At the ML-HSE level, the (11-2) surface of BaVSe4 in P21/c (from the bulk band edges) shows an ionization potential of 5.5 eV.